Estimates for ideal, clean interfaces

[ML-estimated r2SCAN+rVV10] Pnma TiSi(110) on Fm-3m BaF2(110) (remark: this method failed a lab check: work of separation): interface separation energy = 0.72 J/m^2
[ML-estimated r2SCAN+rVV10] SrHg(100) (Pm-3m)/CoB(210) (Pnma): interface separation energy = 2.67 J/m^2
[ML-estimated r2SCAN+rVV10] TiO2(110) (P42/mnm)/K2PdCl6(111) (Fm-3m): interface separation energy = 0.26 J/m^2
[ML-estimated r2SCAN+rVV10] NbIr(110) (P4/mmm)/Zn(0001) (P63/mmc): interface separation energy = 3.02 J/m^2